Compound; Symmetry; Functional; Result
tetragonal Sc20Al3Ga9O48; I41/amd, #141; ML-r2SCAN; volume per atom 11.3 Å³/atom
RbPaV2O7; P4/mmm; ML-r2SCAN; vib. free energy (1000 K) -249 meV atom⁻¹
tetragonal In2MoO6; P42/mnm, #136; ML-r2SCAN + spin-orbit coupling; valence-band linear Rashba/Dresselhaus spin-splitting coefficient 0.0000 eV Å
monoclinic Ba12H12P6S2; P21/c, #14; ML-r2SCAN+rVV10; valence band DOS mass 2.68 mₑ